| Formula | Theory | Remark | Separation work [J m⁻²] |
|---|---|---|---|
| RuAl(110)/Li₃PO₄(110) stack | ML-r²SCAN+rVV10 | this method failed a lab check | 0.57 |
| CuPd(110)/B-terminated MoB₂(0001) stack | ML-r²SCAN+rVV10 | this method failed a lab check | 3.56 |
| Ga(010)/Ti-terminated PbTiO₃(100) stack | ML-r²SCAN+rVV10 | this method failed a lab check | 0.83 |
| Na(110)/polar orthorhombic hafnia-type ZrO₂(110) stack | ML-r²SCAN+rVV10 | this method failed a lab check | 0.97 |
| Zn(0001)/OsO₂(110) stack | ML-r²SCAN+rVV10 | this method failed a lab check | 1.69 |
| V(110)/Sr-terminated SrZrO₃(101) stack | ML-r²SCAN+rVV10 | this method failed a lab check | 1.51 |
| Pb(111) on RuO2(100) (rutile structure) | ML-r²SCAN+rVV10 | this method failed a lab check | 1.23 |
| Ce(001)/MoSi₂(101) stack | ML-r²SCAN+rVV10 | this method failed a lab check | 3.38 |
| CoAl(110) on SrMoO4(001) (scheelite structure) | ML-r²SCAN+rVV10 | this method failed a lab check | 0.82 |
| Ag(001)/YF₃(111) stack | ML-r²SCAN+rVV10 | this method failed a lab check | 0.49 |
| Rh(111) on TiN(110) (rock salt structure) | ML-r²SCAN+rVV10 | this method failed a lab check | 4.02 |
| CoAl(110) on AlF3(01−12) (rhombohedral trifluoride structure) | ML-r²SCAN+rVV10 | this method failed a lab check | 0.43 |
| Y(0001) on Y2Si2O7(111) (thortveitite structure) | ML-r²SCAN+rVV10 | this method failed a lab check | 1.63 |
| Cr(110)/Al₂SiO₅(001) stack | ML-r²SCAN+rVV10 | this method failed a lab check | 1.46 |
| V(110)/SrF₂(111) stack | ML-r²SCAN+rVV10 | this method failed a lab check | 0.66 |
| Ba(110)/Sr-terminated SrHfO₃(101) stack | ML-r²SCAN+rVV10 | this method failed a lab check | 0.88 |